Properties predicted by machine learning for known or invented materials (not simulated directly):

According to ML-DFT-r2SCAN, TbRu2Ga3 in P6/mmm, no. 191 has a K0 of 145 GPa.

According to ML-HSE06 + spin-orbit coupling, In0.5Ga0.5As/In0.125Ga0.875As0.625P0.375 on In0.6875Al0.3125P(001) (remark: this method failed a lab check) has a valence-band edge of In0.5Ga0.5As above that of In0.125Ga0.875As0.625P0.375 of 0.1 eV.

At the ML-r2SCAN with HSE06 band edges level, a TiC/Si (110) Schottky contact, with segregated Al (remark: this method failed a lab check) shows an n-type SBH of 0.5 eV.

At the ML-r2SCAN+rVV10 with HSE06 band edges level, C2/m Hf2Te(001) on I-42m Cu2CdSiTe4(001) (remark: this method failed a lab check) shows an n-type SBH of 0.5 eV.

According to ML-r2SCAN+rVV10, amorphous Si32Ta25Zr24Ti19 oxide (remark: a learned potential made the glass) has an elastic modulus of 88 GPa.

At the ML-r2SCAN+U level, a (110)-oriented HgNb2O6 surface in P42/mnm, no. 136 (from the bulk band edges) shows an ionization energy of 7.3 eV.

According to ML-r2SCAN+rVV10 with HSE06 band edges, I41/amd TiO2(101) on I-4 ZnIn2Te4(001), fit 2 has a valence-band edge of TiO2 above that of ZnIn2Te4 of -3.1 eV.

According to ML-DFT-r2SCAN, C9H18N4O2 in R3, no. 146 (remark: without LO-TO splitting) has a highest phonon wavenumber at q = 0 (without LO–TO splitting) of 3231 1/cm.

According to an ML model of the study of adsorption in HSE06 (starting from r2SCAN's structures), a (10-2)-oriented InV3O9 surface in P21/m, no. 11 has an adsorption energy E_ads of F at the HSE06 level of 1.8 eV.

According to ML-DFT-r2SCAN, the (110) surface of Zn2AsAt in I-42d has an ionization energy of 5.4 eV.

According to ML-HSE06 + spin-orbit coupling, ZnS0.5Te0.5/Hg0.3125Mg0.6875S0.9375Te0.0625 on ZnSe(001) (remark: this method failed a lab check) has a conduction-band edge of Hg0.3125Mg0.6875S0.9375Te0.0625 above that of ZnS0.5Te0.5 of -0.9 eV.

According to ML-r2SCAN with HSE06 band edges, an In atom occupying a Cd lattice site (In(Cd)) in CdZn3Se4 in P-43m, no. 215 (remark: further charges may be stable) has a donor level (0/+) above Ev of 2.1 eV.